Provenance: each value below was estimated by a machine-learned model emulating the named method, and none was calculated or measured. Some random noise has been added.

With the ML-estimated r2SCAN functional, the bulk-to-interface segregation energy for one boron atom in place of a host Si atom at the HfOs/Si(110) interface (remark: an idealized interface) works out to -0.81 eV.
With ML-estimated r2SCAN+rVV10, the relaxed separation energy per unit area for B-terminated TiB$_{2}$(0001) covered first with 1.8 atoms of oxygen per square nanometre and then with Au(111) (remark: this method has passed no lab check, and failed one on pairs that react) is 2.2 J/m².
The ML-estimated HSE06 result for the complex binding energy for neutral pair from neutral constituents (positive means attraction) of silicon-site chromium adjacent to germanium-site indium in zincblende Si0.5Ge0.5 (F-43m, an ordered alloy) is 0.33 eV.
Method: ML-estimated HSE06; property: pairing energy for neutral pair from neutral constituents (isolated defects minus complex); structure: the Co-Sc pair (Co_Si–Sc_i) in Si (silicon); value: about 1.7 eV.
Checked the ML-estimated HSE06 E_b for neutral defects (energy cost of separating the pair) for B_Si–S_i in elemental silicon (Si) and got about 0.8 eV.
The ML-estimated r2SCAN functional places the work of separation (relaxed separated slabs minus the joined interface, per unit area, with the impurity on its preferred side) for the Rh(111)/PtSi(011) interface with boron at a coverage of 0.88 ML (remark: not checked against measurements) at 2.2 J/m².
For the neutral-pair binding energy of the 1NN complex of the fluorine adatom with the cobalt-on-W substitution in 1L WSe$_{2}$, ML-estimated HSE06 yields about 1.60 eV.
With exchange and correlation described by ML-estimated HSE06, the complex binding energy for neutral pair from neutral constituents (isolated defects minus complex) for Be on Mo's site next to Y on Mo's site in 2H-MoS2 (P63/mmc) is about 0.5 eV.
For chromium on the Mo sublattice paired with silicon at a site normally held by Se at nearest-neighbour distance in 1L MoSe$_{2}$, the complex binding energy (sum of the two neutral formation energies minus that of the neutral pair) expected from ML-estimated HSE06 is 1.2 eV.
In the ML-estimated HSE06 description of a single iron interstitial trapped by the dopant-decorated vacancy N4V in diamond cubic silicon (Fd3̄m), the incremental binding energy (separate cluster and interstitial minus the combined complex, all neutral) is 0.1 eV.
Evaluating the relaxed work of separation (cost per unit area of detaching the film, with the impurity on the more favourable face) for NaF(001) coated with In(101), with 3.5 atoms of magnesium per square nanometre at the boundary (remark: this method failed a lab check: a work of adhesion's change between two substrates) with ML-estimated r2SCAN+rVV10 gives 0.4 J/m².
Estimated E$_{bind}$ for neutral pair from neutral constituents (positive if bound) for Cd on Y's site next to Se on O's site in cubic Y2O3 (Ia-3) (ML-estimated HSE06): 1.2 eV.
Modelling an interface holding fluorine at 4.1 atoms per nm² between Rh(111) and OsO$_{2}$(101) (remark: not checked against measurements) with ML-estimated r2SCAN, one finds that the work of adhesion (energy per area to part the interface into relaxed surfaces, leaving the impurity where the energy is lower) is 0.8 J/m².
The ML-estimated HSE06 value of the binding energy for neutral defects (energy cost of separating the pair) for the As-Cu pair (As_Si–Cu_Si) in zinc-blende Si0.5Ge0.5 (F-43m, an ordered alloy) is 1.3 eV.
